Neural-network predictions (not calculations)

crystal & theory & remark & result \\
\hline
hexagonal BN(0001) covered by tetragonal AlGaAs2(112) [zincblende (110)] & ML-r²SCAN+rVV10 & this method failed a lab check & W_sep 0.24 J/m^2 \\
amorphous Al60Th26Si14 oxide & an ML model of a learned potential & - & mass density (ρ) 3.91 g/cc \\